Output of a DFT surrogate for known or invented materials.

According to ML-r²SCAN, quasi-harmonic to first order, C$_3$H$_7$N$_{11}$O$_2$ (Cc) has a mean linear thermal expansion coefficient at 300 K from r2SCAN of 22.3 ppm/°C.
According to ML-r²SCAN+rVV10, quasi-harmonic to first order, Y2Tl9Re6SeBr30O5 (P21) has a mean linear thermal expansion coefficient at 300 K from r2SCAN of 23.3 ppm/°C.
According to ML-r²SCAN+rVV10, quasi-harmonic to first order, AgNi$_2$Te$_3$ (P-3m1) has a mean linear thermal expansion coefficient at 300 K from r2SCAN of 14.7 ppm/°C.
According to ML-r²SCAN, quasi-harmonic to first order, trigonal RaAcGe4SbPtO15 (P312) has a mean linear thermal expansion coefficient at 300 K from r2SCAN of 3.3 ppm/°C.
According to ML-r2SCAN meta-GGA, CsAlS2 (I4/mcm) has an average linear thermal expansion coefficient at 300 K of 25.3 ppm/°C.
At the ML-r²SCAN, quasi-harmonic to first order level, TbFeSi (Pnma) shows a mean linear thermal expansion coefficient at 300 K from r2SCAN of 10.3 ppm/°C.
At the ML-r2SCAN meta-GGA level, Sc$_3$Mn$_3$N (Fd-3m) shows an average linear thermal expansion coefficient at 300 K of 11.3 ppm/°C.
According to ML-r2SCAN meta-GGA, C$_{12}$H$_{14}$N$_2$O$_3$S (P-1) has an average linear thermal expansion coefficient at 300 K of 22.3 ppm/°C.
At the ML-r²SCAN, quasi-harmonic to first order level, HfSnO$_4$ (Cmmm) shows a mean linear thermal expansion coefficient at 300 K from r2SCAN of 3.1 ppm/°C.
According to ML-r2SCAN meta-GGA, Zr11Al2Zn6Ru2N3 (Pmc21) has an average linear thermal expansion coefficient at 300 K of 8.8 ppm/°C.
At the ML-r²SCAN+rVV10, quasi-harmonic to first order level, LaAl$_3$S$_6$ (P2$_1$/m) shows a mean linear thermal expansion coefficient at 300 K from r2SCAN of 10.1 ppm/°C.
According to ML-r²SCAN, quasi-harmonic to first order, BaThO3 (Pnma) has a mean linear thermal expansion coefficient at 300 K from r2SCAN of 8.3 ppm/°C.
According to ML-r2SCAN meta-GGA, V$_3$GeCN (P-3m1) has an average linear thermal expansion coefficient at 300 K of 8.4 ppm/°C.
According to ML-r2SCAN meta-GGA, Ru21Ge2Si6 (Fm-3m) has an average linear thermal expansion coefficient at 300 K of 8.3 ppm/°C.
According to ML-r²SCAN, quasi-harmonic to first order, Mn$_3$FeCo$_2$Si$_3$ (P-3m1) has a mean linear thermal expansion coefficient at 300 K from r2SCAN of 10.6 ppm/°C.
According to ML-r2SCAN meta-GGA, Li2Ti11In2Se8 (P3m1) has an average linear thermal expansion coefficient at 300 K of 12.3 ppm/°C.
At the ML-r2SCAN meta-GGA level, Fe2MnGe (P4/mbm) shows an average linear thermal expansion coefficient at 300 K of 14.1 ppm/°C.
According to ML-r²SCAN+rVV10, quasi-harmonic to first order, ordered Na$_{0.25}$Li$_{2.75}$P (Pm-3m) has a mean linear thermal expansion coefficient at 300 K from r2SCAN of 32.0 ppm/°C.
According to ML-r2SCAN meta-GGA, vanadium aluminium carbide (P2/m) has an average linear thermal expansion coefficient at 300 K of 7.0 ppm/°C.
At the ML-r²SCAN, quasi-harmonic to first order level, Fe$_7$Al (Im-3m) shows a mean linear thermal expansion coefficient at 300 K from r2SCAN of 11.2 ppm/°C.
At the ML-r²SCAN, quasi-harmonic to first order level, V$_2$OsC (C2/m) shows a mean linear thermal expansion coefficient at 300 K from r2SCAN of 6.0 ppm/°C.
According to ML-r2SCAN meta-GGA, Rh$_{16}$Te$_7$ (I-43m) has an average linear thermal expansion coefficient at 300 K of 10.3 ppm/°C.
At the ML-r²SCAN+U level, CuZn$_4$O$_5$ (I-4) shows an average linear thermal expansion coefficient at 300 K of 5.2 ppm/°C.
According to ML-r2SCAN meta-GGA, ordered In$_{0.25}$Al$_{0.75}$P (P-43m) has an average linear thermal expansion coefficient at 300 K of 3.9 ppm/°C.
According to ML-r²SCAN, quasi-harmonic to first order, NiBSb$_2$ (P-4m2) has a mean linear thermal expansion coefficient at 300 K from r2SCAN of 8.7 ppm/°C.
According to ML-r2SCAN meta-GGA, NdCoAl$_4$ (Pmma) has an average linear thermal expansion coefficient at 300 K of 10.3 ppm/°C.
According to ML-r2SCAN meta-GGA, SrCuPu2N4 (Cmcm) has an average linear thermal expansion coefficient at 300 K of 10.2 ppm/°C.
At the ML-r2SCAN meta-GGA level, BiTaO4 (C2/c) shows an average linear thermal expansion coefficient at 300 K of 8.4 ppm/°C.
According to ML-r²SCAN+rVV10, quasi-harmonic to first order, In$_2$SbSe (P4/mmm) has a mean linear thermal expansion coefficient at 300 K from r2SCAN of 16.9 ppm/°C.
At the ML-r²SCAN, quasi-harmonic to first order level, LaYbNb$_2$O$_8$ (C2) shows a mean linear thermal expansion coefficient at 300 K from r2SCAN of 9.2 ppm/°C.
At the ML-r²SCAN, quasi-harmonic to first order level, Rh3HgMg2 (I-4m2) shows a mean linear thermal expansion coefficient at 300 K from r2SCAN of 12.0 ppm/°C.
According to ML-r²SCAN+U, ZnV$_2$O$_4$ (I4$_1$/a) has an average linear thermal expansion coefficient at 300 K of 5.5 ppm/°C.